H₂Pt₃ZnSn₄ (P4̄m2, #115) / ML-r2SCAN / interband ε2 (0.75 eV) 42
AgNi9Si2 (I41/amd) / ML-r2SCAN / interband ε2 (0.75 eV) 75
CaSb₄Al₂ (Cmcm, #63) / ML-r2SCAN / interband ε2 (0.75 eV) 13
Sr3Fe20Pt5Rh2 (I-42m) / ML-r2SCAN / interband ε2 (0.75 eV) 45
Mg₃AlIn₂₄Ga₃Mo (R3m, #160) / ML-r2SCAN / interband ε2 (0.75 eV) 132
Pt₂AgPd (P4mm, #99) / ML-r2SCAN / interband ε2 (0.75 eV) 72
LaAl₆In₄Fe₃Ag₂Rh₄ (Cmcm, #63) / ML-r2SCAN / interband ε2 (0.75 eV) 48
YHf2Ni3Ge3Ir6 (I4mm) / ML-r2SCAN / interband ε2 (0.75 eV) 32